ML estimates for real and hypothetical materials.

- interface of InₓGa₁₋ₓAs (x = 0.3125) with InₓAl₁₋ₓP (x = 0.3125), (001) orientation, at the in-plane lattice constant of GaAs: ML-HSE06 with spin–orbit coupling (remark: this method failed a lab check) valence band offset ΔEv (positive if lower in In₀.₃₁₂₅Al₀.₆₈₇₅P) 0.9 eV
- triclinic C₃₀H₃₂N₂ [P-1], N-site vacancy (V(N)): ML-DD-RSH-CAM (remark: further charges may be stable) E(0/1-) - E_VBM 4.3 eV
- tetragonal C₂Cr₄GeSn [I4mm]: ML-r²SCAN rigidity modulus 73 GPa
- TiAl₂ contact to CdTe(001): ML-r²SCAN specific interfacial energy 0.9 J/m2
- non-crystalline (Hf₀.₇₂Zr₀.₁₉Si₀.₀₉)O₂: ML-r²SCAN (remark: a learned potential made the glass) static relative permittivity εr 18
- Y8Mg6ScCuIr3 [Imma]: ML-r2SCAN, from the Fermi surface mean plasma frequency 2.4 eV
- tetragonal Rh₂Zn₃ [P4/m], (310) face: ML-r²SCAN DFT-r2SCAN adsorption energy of atomic hydrogen -0.6 eV
- interface of In₀.₈₇₅Al₀.₁₂₅As₀.₀₆₂₅P₀.₉₃₇₅ with In₀.₅Al₀.₅As₀.₀₆₂₅P₀.₉₃₇₅, (001) orientation, at the in-plane lattice constant of InP: ML-HSE06 with spin–orbit coupling (remark: this method failed a lab check) conduction band offset ΔEc (positive if lower in In₀.₈₇₅Al₀.₁₂₅As₀.₀₆₂₅P₀.₉₃₇₅) 0.2 eV
- non-crystalline strontium aluminum silicon oxide (Sr₀.₄₄Al₀.₃₂Si₀.₂₄O₁.₄): ML-r²SCAN (remark: a learned potential made the glass) predicted electronic gap counting tail states 4.0 eV
- rhombohedral Ag₃Ho₃Nb₂S₆Te₁₀ [R-3m], (0001) face: ML-r2SCAN+rVV10 workfunction 5.4 eV
- rhombohedral B₂CaO₆Si [R-3], Ge dopant on a B site (Ge(B)), in the growth that favours it most: ML-r2SCAN with HSE06 band edges (remark: further charges may be stable) E_form (EF at midgap) 2.1 eV
- orthorhombic Ba₂Nb₅O₁₂V₃ [Cmmm], neutral O-site vacancy (v(O)), O-rich: ML-r²SCAN defect formation energy 5.8 eV
- ScAu [P63/mmc], (10-12) surface: ML-r²SCAN surface energy γ 1.2 J/m2
- orthorhombic B₂HfRu [Pnma]: ML-r²SCAN r2SCAN plasma frequency 2.3 eV
- Cu(110) contact to 1L PtS₂: ML-r2SCAN+rVV10 with HSE06 band edges (remark: this method failed a lab check) electron barrier height 1.0 eV
- EuZrGaGe2Ir2 [I-4m2]: ML-r²SCAN incompressibility 132 GPa
- monoclinic C₁₆H₁₈ [C2/c]: ML-r2SCAN+rVV10 effective mass (holes) 5 mₑ
- fcc Al(100)/monoclinic Y₂Si₂O₇(010): ML-r2SCAN+rVV10 (remark: this method failed a lab check) work of separation W_sep 1.0 J/m2
- monoclinic BCsF₁₆Mg₆ [C2/m]: ML-PBEsol incompressibility 37 GPa
- La₀.₈Y₀.₂O₁.₅ on a 1L MoS₂ substrate: ML-r2SCAN with hybrid band edges (remark: a learned potential made the glass; this method failed a lab check) conduction band offset ΔEc (positive if lower in MoS₂) 3.7 eV
- tetragonal SrHCl(001)/orthorhombic GeSe(001) heterointerface: ML-r2SCAN+rVV10 with HSE06 band edges valence band offset ΔEv (positive if lower in GeSe) -1.9 eV
- amorphous SiO₂/HfO₂ stack with an oxide layer whose cations are 75% terbium and 25% ytterbium: ML-r²SCAN (remark: a learned potential made the glass; this method failed a lab check; the HfO2 is largely crystalline) ΔVT -0.39 V
- orthorhombic C₂HoRu [Amm2], Ru–Ho exchange defect, charge: 0: ML-r²SCAN antisite pair formation energy (nearby sites) 5.1 eV
- tetragonal Ca₂N₂₁TaTi₁₈ [I4mm]: ML-r²SCAN predicted E_gap 0.0 eV
- trigonal Bi₂CuNi [P-3m1]: an ML model of the bands' velocities (r2SCAN, with PBEsol's spin-orbit correction) r2SCAN plasma frequency 5.8 eV
- monoclinic Br₄Cs₃F₈KOs₂ [Cm]: ML-r2SCAN+rVV10 electron effective mass m* 36 mₑ
- monoclinic BiPt₃Te₄ [P2₁/m], neutral Pt-site vacancy (V(Pt)), Pt-rich: ML-r²SCAN defect formation energy 0.8 eV
- non-crystalline P-Y (34 at.% Y, balance P, 2.615 g/cc): ML-r2SCAN+rVV10 (remark: a learned potential made the glass) modulus of elasticity 91 GPa
- Ni3Sc2Al [Cmmm]: ML-PBEsol rigidity modulus 51 GPa
- Mg(0001) coating on ZnO(10−10): ML-r2SCAN+rVV10 (remark: this method failed a lab check) work of separation W_sep 1.6 J/m2
- rhombohedral As₄P₄S₃Se₂₁Ti₄ [R3]: ML-evGW0 predicted E_gap 2.3 eV
- amorphous Ge91Ta9 oxide: ML-r²SCAN (remark: a learned potential made the glass) ΔE_form -2.2 eV/atom